Surrogate-model predictions for known or invented materials.

When lithium phosphate (110) covered by rhodium(111) is calculated with ML-r2SCAN+rVV10 (remark: this method failed a lab check), the work of separation is 0.68 J/m².

We ran ML-r2SCAN+rVV10 on zirconium nitride (110) covered by lead(111) (remark: this method failed a lab check) and found that its work of separation is 1.81 J/m².

We ran ML-r2SCAN+rVV10 on barium oxide (110) covered by lithium(110) (remark: this method failed a lab check) and found that its work of separation is 1.22 J/m².

We ran ML-r2SCAN+rVV10 on dimolybdenum nitride (001) covered by strontium(111) (remark: this method failed a lab check) and found that its work of separation is 1.80 J/m².

We ran ML-r2SCAN+rVV10 on lithium aluminate (100) covered by thallium(0001) (remark: this method failed a lab check) and found that its work of separation is 0.35 J/m².

When V-terminated vanadium diboride (0001) covered by titanium nitride (001) is calculated with ML-r2SCAN+rVV10 (remark: this method failed a lab check), the work of separation is 3.24 J/m².

We ran ML-r2SCAN+rVV10 on Mo(110) on SnO(001) (litharge structure) (remark: this method failed a lab check) and found that its work of separation is 1.73 J/m².

We ran ML-r2SCAN+rVV10 on C-terminated molybdenum monocarbide (0001) covered by rhodium(001) (remark: this method failed a lab check) and found that its work of separation is 6.28 J/m².

When Fe(110) on MoO2(010) (tugarinovite structure) is calculated with ML-r2SCAN+rVV10 (remark: this method failed a lab check), the work of separation is 2.73 J/m².

We ran ML-r2SCAN+rVV10 on Re-terminated rhenium diboride (0001) covered by iron(110) (remark: this method failed a lab check) and found that its work of separation is 5.27 J/m².

When B-terminated vanadium diboride (0001) covered by zinc(0001) is calculated with ML-r2SCAN+rVV10 (remark: this method failed a lab check), the work of separation is 1.84 J/m².

When vanadium nitride (001) covered by aluminum(111) is calculated with ML-r2SCAN+rVV10 (remark: this method failed a lab check), the work of separation is 1.45 J/m².

When TaN-terminated ditantalum nitride ($\bar{1}$2$\bar{1}$1) covered by iridium(001) is calculated with ML-r2SCAN+rVV10 (remark: this method failed a lab check), the work of separation is 5.68 J/m².

We ran ML-r2SCAN+rVV10 on dimolybdenum carbide (111) covered by platinum(111) (remark: this method failed a lab check) and found that its work of separation is 4.08 J/m².

When Si-terminated trimolybdenum silicide (110) covered by lead(111) is calculated with ML-r2SCAN+rVV10 (remark: this method failed a lab check), the work of separation is 1.42 J/m².

When V(110) on V-ended VB2(0001) (aluminium diboride structure) is calculated with ML-r2SCAN+rVV10 (remark: this method failed a lab check), the work of separation is 5.68 J/m².

We ran ML-r2SCAN+rVV10 on Pd(001) on Na2O(110) (antifluorite structure) (remark: this method failed a lab check) and found that its work of separation is 1.35 J/m².

We ran ML-r2SCAN+rVV10 on magnesium tungstate (010) covered by CuPd(110) (remark: this method failed a lab check) and found that its work of separation is 0.79 J/m².

We ran ML-r2SCAN+rVV10 on beryllium oxide (11$\bar{2}$0) covered by nickel(001) (remark: this method failed a lab check) and found that its work of separation is 1.09 J/m².

We ran ML-r2SCAN+rVV10 on Sr-terminated SrVO$_3$(001) covered by rhodium(111) (remark: this method failed a lab check) and found that its work of separation is 1.29 J/m².

We ran ML-r2SCAN+rVV10 on aluminum nitride (11$\bar{2}$0) covered by gold(111) (remark: this method failed a lab check) and found that its work of separation is 1.45 J/m².

When polar orthorhombic hafnia-structured hafnium oxide (210) covered by palladium(001) is calculated with ML-r2SCAN+rVV10 (remark: this method failed a lab check), the work of separation is 1.52 J/m².

When Au(111) on Al-ended V2AlC(0001) (211 MAX structure) is calculated with ML-r2SCAN+rVV10 (remark: this method failed a lab check), the work of separation is 3.06 J/m².

When Ga(010) on YF3(001) (β-YF3 structure) is calculated with ML-r2SCAN+rVV10 (remark: this method failed a lab check), the work of separation is 0.48 J/m².

When ruthenium diboride (210) covered by gallium(010) is calculated with ML-r2SCAN+rVV10 (remark: this method failed a lab check), the work of separation is 2.52 J/m².

When yttrium disilicate (111) covered by titanium nitride (001) is calculated with ML-r2SCAN+rVV10 (remark: this method failed a lab check), the work of separation is 1.04 J/m².

When Sr-terminated SrVO$_3$(001) covered by titanium nitride (001) is calculated with ML-r2SCAN+rVV10 (remark: this method failed a lab check), the work of separation is 0.86 J/m².

We ran ML-r2SCAN+rVV10 on Pt(001) on Al-ended Ti2AlC(0001) (211 MAX structure) (remark: this method failed a lab check) and found that its work of separation is 5.24 J/m².

We ran ML-r2SCAN+rVV10 on Si-terminated lanthanum oxyorthosilicate (010) covered by titanium nitride (001) (remark: this method failed a lab check) and found that its work of separation is 1.02 J/m².

When bismuth oxide (010) covered by vanadium(110) is calculated with ML-r2SCAN+rVV10 (remark: this method failed a lab check), the work of separation is 3.40 J/m².

When zinc oxide (11$\bar{2}$0) covered by rhenium(0001) is calculated with ML-r2SCAN+rVV10 (remark: this method failed a lab check), the work of separation is 1.87 J/m².

We ran ML-r2SCAN+rVV10 on Ca(111) on NaF(110) (rock salt structure) (remark: this method failed a lab check) and found that its work of separation is 0.75 J/m².